crystal	space group	method	transverse sound speed [km/s]
triclinic Cs3Mn2O6Sn	P-1	ML-r²SCAN+rVV10	1.78
monoclinic C7H16SPZn	P2_1/m	ML-r²SCAN+rVV10	1.99
C8H12HgN6O4S2	P21/c	ML-r²SCAN+rVV10	1.68
Tb2Pt3V5	Ibam	ML-r2SCAN	2.34
trigonal As7Ho2Rh12	P-3	ML-r2SCAN	2.27
rhombohedral B6BaIr12	R-3m	ML-r2SCAN	2.57
Ra5Au2O8	I4/mmm	ML-r2SCAN	1.77
orthorhombic Al5CuIrSr	Imm2	ML-r2SCAN	3.25
monoclinic Fe8Ga2Ge	C2/m	ML-r2SCAN	2.57
tetragonal Ir2Sn2Tb	P4/nmm	ML-r2SCAN	1.62
Mg2ZrPd3	P4/mmm	ML-r2SCAN	1.96
orthorhombic Cu3MnS2Te2	Cmm2	ML-r2SCAN	1.86